Q: What does ML-r2SCAN with HSE06 band edges give for the boron arsenide (001)/Ta₂AlC interface (remark: this method failed a lab check)?
A: The electron Schottky barrier is 1.06 eV.

Q: What does ML-r2SCAN meta-GGA give for Ca₅Al₁₂Zn₅In₈ [P6̄m2, #187]?
A: The compression modulus is 59 GPa.

Task: estimate the ML-r2SCAN meta-GGA result for MgNb₂Cd₃ [P4/mmm, #123].
Answer: plasma frequency 4.72 eV

Task: estimate the ML-r2SCAN+U+rVV10 result for CsCoScCl6 [C2].
Answer: effective mass of electrons 30 m₀